| crystal | symmetry | system | functional | remark | result |
|---|---|---|---|---|---|
| amorphous La84Hf13Ti3 oxide | - | - | ML-r2SCAN+rVV10 | a learned potential made the glass | E$_{form}$ -3.71 eV/atom |
| GaAs0.3125Sb0.6875/CdTe on CdTe(001) | - | - | ML-HSE06 + spin-orbit coupling | this method failed a lab check | conduction band offset (second layer relative to the first layer) 0.72 eV |
| KMgF$_{3}$(100)/cubic GeTe(110) stack | - | - | ML-r2SCAN+rVV10 | this method failed a lab check | work of separation (WoS) 0.28 J/m^2 |
| Sr0.5Ca0.5Hf0.75Sn0.25O3/PbZr0.75Hf0.25O3 on KNbO3(001) | - | - | an ML model of a dielectric-dependent hybrid + spin-orbit coupling | this method failed a lab check | valence band offset (first layer relative to the second layer) -1.29 eV |
| AuCoFeV | #216 | - | ML-r2SCAN meta-GGA | - | shear modulus G 60 GPa |
| CdCr$_{2}$Se$_{4}$ (cadmium selenochromite) | #227 | - | ML-r2SCAN meta-GGA | - | incompressibility 74 GPa |
| VP4 on Si(110) | - | - | ML-r2SCAN meta-GGA | - | interface energy per unit area 1.04 J/m^2 |
| Pm-3m Ti3InN(100) on P-3m1 Mg3Sb2(0001) | - | - | ML-r2SCAN+rVV10 | this method failed a lab check | work of separation (WoS) 1.71 J/m^2 |
| Cd$_{0.4375}$Hg$_{0.5625}$Te/Cd$_{0.5625}$Zn$_{0.4375}$Te grown on CdTe(001) | - | - | ML-HSE06 + spin-orbit coupling | this method failed a lab check | conduction band offset (second layer relative to the first layer) 0.82 eV |
| amorphous SiO$_{2}$–GeO$_{2}$ (88 mol% SiO$_{2}$, 12 mol% GeO$_{2}$) | - | - | ML-r2SCAN with HSE06's shift | a learned potential made the glass; this method failed a lab check | predicted Tauc gap 6.48 eV |
| two-layer CoC$_{2}$N$_{2}$S$_{2}$ slab | - | - | ML-r2SCAN+rVV10 | this method failed a lab check | reversible work of separation per unit interface area 0.219 J/m^2 |
| CrFeGa$_{2}$Rh$_{4}$ | #123 | one rhodium and one iron atom with their lattice sites swapped, charge: 0 | ML-r2SCAN meta-GGA | - | formation energy of a close antisite pair 0.53 eV |